Neural-network predictions for materials that may not exist (not simulated directly)

Task: estimate the ML-r2SCAN result for Ni3Ta7O19 (P63/m).
Answer: hole mass (in the ab plane) 8.8 m_e

Task: estimate the ML-r2SCAN result for La10MgZr7O30 (P3, No. 143).
Answer: hole mass (in the ab plane) 5.9 m_e

Task: estimate the ML-r2SCAN result for Na5YW4O16 (I41/a, No. 88).
Answer: hole mass (in the ab plane) 13.3 m_e

Task: estimate the ML-r2SCAN result for BaCaScMnIO9 (P-31c, No. 163).
Answer: hole mass (in the ab plane) 7.4 m_e

Q: What does ML-r2SCAN give for BaSrCa4TeO9 (R-3, No. 148)?
A: The hole mass (in the ab plane) is 3.8 m_e.

Task: estimate the ML-r2SCAN+rVV10 result for CsNaS (P4/nmm, No. 129).
Answer: hole mass (in the ab plane) 1.66 m_e

Q: What does ML-r2SCAN give for Ra3In2S5Br2 (I4/mmm)?
A: The hole mass (in the ab plane) is 0.78 m_e.

Task: estimate the ML-r2SCAN result for KTlY2S4 (P-6m2).
Answer: hole mass (in the ab plane) 1.22 m_e

Q: What does ML-r2SCAN give for BaBiNbO6 (P312, No. 149)?
A: The hole mass (in the ab plane) is 5.0 m_e.

Q: What does ML-r2SCAN+U give for Rb2PuI2Cl4 (I4/mmm, No. 139)?
A: The hole mass (in the ab plane) is 2.77 m_e.

Task: estimate the ML-r2SCAN+rVV10 result for K2CeI6 (P-31m).
Answer: hole mass (in the ab plane) 4.3 m_e

Task: estimate the ML-r2SCAN result for ZnPt3(SO4)6 (R3, No. 146).
Answer: hole mass (in the ab plane) 23.4 m_e

Q: What does ML-r2SCAN give for In3Zr2F9 (R-3c, No. 167)?
A: The hole mass (in the ab plane) is 1.85 m_e.

Q: What does ML-r2SCAN give for Ba3ZnSnWO9 (P63mc, No. 186)?
A: The hole mass (in the ab plane) is 3.1 m_e.

Q: What does ML-r2SCAN+U give for Al2Mo2O7 (I41/a, No. 88)?
A: The hole mass (in the ab plane) is 3.3 m_e.

Task: estimate the ML-r2SCAN result for Na2HfTe3O12 (R-3m, No. 166).
Answer: hole mass (in the ab plane) 4.7 m_e

Q: What does ML-r2SCAN give for Na2PbTeO6 (R3, No. 146)?
A: The hole mass (in the ab plane) is 11.2 m_e.

Q: What does ML-r2SCAN give for LaSc3(BO3)4 (R32)?
A: The hole mass (in the ab plane) is 2.79 m_e.

Q: What does ML-r2SCAN+U+rVV10 give for Cs3W2NCl10 (I4/mmm)?
A: The hole mass (in the ab plane) is 8.3 m_e.

Task: estimate the ML-r2SCAN+rVV10 result for LiPuCl6 (P-31m, No. 162).
Answer: hole mass (in the ab plane) 6.9 m_e

Q: What does ML-r2SCAN+rVV10 give for Ac2GeI2 (P-3m1, No. 164)?
A: The hole mass (in the ab plane) is 1.17 m_e.

Q: What does ML-r2SCAN give for TiFe2NiF12 (P3m1, No. 156)?
A: The hole mass (in the ab plane) is 9.4 m_e.

Task: estimate the ML-r2SCAN result for YAgO2 (I41md, No. 109).
Answer: hole mass (in the ab plane) 1.17 m_e

Q: What does ML-r2SCAN give for KTl(SeO4)2 (R-3, No. 148)?
A: The hole mass (in the ab plane) is 4.4 m_e.